# Output of a DFT surrogate for real and hypothetical materials (not calculations)

Calculations on ZrC(100) grown on NiGe(001) with ML-r2SCAN+rVV10 (remark: this method failed a lab check) yield a work per unit area to separate the interface into two free surfaces of 2.08 J m⁻².
With ML-r2SCAN+rVV10, we obtain for R-3m Sb(0001) on Fd-3m HfMo2(111) (remark: this method failed a lab check) a work per unit area to separate the interface into two free surfaces of 2.81 J m⁻².